# Neural-network predictions

Compound  Symmetry  System  Theory  Remark  Result
Hf2RhSi  F-43m  (110) surface  ML-RPBE  -  energy of adsorption of CH₃ (GGA-RPBE) 0.24 eV
Ru₅MoNi₁₅V(102) slab  P4/mmm  -  ML-r2SCAN  -  surface energy γ 2.50 J m-2
TaPt2 on GaN(000-1)  -  -  ML-r2SCAN with HSE06 band edges  this method failed a lab check  ΦBn 1.32 eV
GaFeSr₂O₅  Pnma  -  ML-r2SCAN+U and HSE06  -  ε(0) 14.0
interface of InGaSb (In fraction 0.4375) with GaAsSb (Sb fraction 0.375) on a (110) GaSb substrate  -  -  ML-HSE06+SOC  this method failed a lab check  valence band offset ΔEv (positive if lower in GaAs₀.₆₂₅Sb₀.₃₇₅) 0.32 eV
amorphous Si49Ge10In10Te31  -  -  ML-r2SCAN  a learned potential made the glass  dielectric constant κ (static) 18.6
Pm-3m SmRh(111) on Fm-3m KCl(100), fit 2  -  -  ML-r2SCAN+rVV10 with HSE06 band edges  this method failed a lab check; 4f levels left out  ΦBn 1.51 eV
Zn4CrCo6BRh6W6  R3m  -  ML-r2SCAN  -  heat of formation -0.10 eV/atom
amorphous Hf85Si15 oxynitride with 42% N  -  -  ML-r2SCAN+rVV10  a learned potential made the glass  Young's modulus E 159 GPa
amorphous Si/Ti-doped Al₂O₃ (19 cation % Si and 5 cation % Ti)  -  -  ML-r2SCAN+rVV10  a learned potential made the glass  Young's modulus E 135 GPa
interface of GaAsSb (Sb fraction 0.75) with GaSb on a (001) GaAs substrate  -  -  ML-HSE06+SOC  this method failed a lab check  valence band offset ΔEv (positive if lower in GaSb) -0.22 eV
CoNbGe(101̄0) slab  P6̄2m  -  ML-r2SCAN  -  surface energy γ 2.37 J m-2